Formula & Space group & Case & Theory & Defect formation energy [eV] \\
\hline
Ta2Al & P42/mnm & neutral Al vacancy, Al-rich & ML-r²SCAN & 3.59 \\
Nb10Zn2WC8 & Pm & neutral Zn vacancy, Zn-rich & ML-r²SCAN & 1.29 \\
HgZnSeS & I2$_{1}$2$_{1}$2$_{1}$ & neutral missing Zn atom, Zn-rich growth conditions & ML-r²SCAN & 3.30 \\
LiVTe2 & P63/mmc & neutral Te vacancy, Te-rich & ML-r²SCAN & 2.39 \\